Machine-learning estimates, not calculations

At the ML-predicted r2SCAN level, Pt migration by the interstitial mechanism in Si (Fd-3m) (diamond-cubic, charge +2) shows an energy barrier for diffusion (excluding formation) of 0.87 eV.